# Neural-network predictions for real and hypothetical materials

| Crystal | Symmetry | Functional | Energy separation to the next conduction band [eV] |
|---|---|---|---|
| RbLiThSe3 | Cmcm | ML-r2SCAN+rVV10 | 0.15 |
| NaTlSeO₄ | P31c, No. 159 | ML-r2SCAN meta-GGA | 0.49 |
| Cs₄LaY₃Te₈ | R3̄m, No. 166 | ML-r2SCAN+rVV10 | 0.04 |
| LiIn8AsS14 | P-42m | ML-r2SCAN+rVV10 | 0.20 |
| BaTe₂O₅ | Pbca, No. 61 | ML-r2SCAN meta-GGA | 0.02 |
| Zn₂CdIn₃F₁₅ | I4, No. 79 | ML-r2SCAN meta-GGA | 2.63 |
| C13H17ClP2O | P-1 | ML-r2SCAN+rVV10 | 0.05 |
| CdHo₄Si₃O₁₃ | P6₃, No. 173 | ML-r2SCAN meta-GGA | 0.88 |